Estimates, from a fitted model

Cs$_4$BeCl$_6$ has an ML-estimated ionization energy of 6.74 electron volts.
In addition, the ML-estimated bandgap of Cs$_2$SeI$_6$ is 1.82 eV.
The room-temperature ML-estimated average atomic volume in ZrSr$_{0.1}$Fe$_{0.9}$Cl$_6$ is 25.6 Å³.
La2ZnIn2Se7? ML-estimated bulk modulus is 60 GPa.
Key facts about Ge$_2$SeO
• ML-estimated lattice thermal conductivity: 1.2 W/mK
What's the ML-estimated heat of formation of AlPb$_2$F$_7$? It's -2.96 eV/atom.
Key facts about LaZn$_{0.99}$Ni$_{0.01}$AsO
• ML-estimated band-gap energy: 1.01 eV
KGeAsS$_5$ is characterized by a room-temperature ML-estimated band gap of 2.54 eV.